Surrogate-model predictions for materials that may not exist.

When NaTaO3/Sr0.5Ca0.5Zr0.5Ti0.5O3, pseudomorphic on BaTiO3(001) is calculated with an ML model of a dielectric-dependent hybrid with spin–orbit coupling (remark: this method failed a lab check), the hole barrier from the first layer into the second is 0.1 eV.
When the VPd3/AlGaN2(000-1) interface is calculated with ML-DFT-r2SCAN, the interface energy is 1.6 J/m².
We ran ML-DFT-r2SCAN on a (0 1 0) slab of orthorhombic Sc2Ni2Hg intermetallic (Cmmm) and found that its adsorption energy of OH by r2SCAN is -2.0 eV.
When amorphous SiO2/HfO2 with an oxide layer of 50% Ge and 50% Sr is calculated with ML-DFT-r2SCAN (remark: a learned potential made the glass; this method failed a lab check; the HfO2 is largely crystalline), the threshold shift is -0.63 V.
We ran ML-r2SCAN+rVV10 with HSE06 band edges on O incorporated on the As sublattice in tetragonal ordered MgSb0.5As3P0.5 (P4/nmm) (remark: further charges may be stable) and found that its transition level above valence band (+1/0) is 0.3 eV.
When monolayer ZrS2 supported on Pd(111) is calculated with ML-r2SCAN+rVV10 with HSE06 band edges (remark: this method failed a lab check), the electron barrier is 0.6 eV.
When a dilute Ba solute in Au (Fm-3m) is calculated with ML-DFT-r2SCAN, the heat of solution from its element is -0.3 eV.
When VB(001) (Cmcm)/La2O2S(0001) (P-3m1) is calculated with ML-r2SCAN+rVV10 with HSE06 band edges (remark: this method failed a lab check), the electron barrier is 0.9 eV.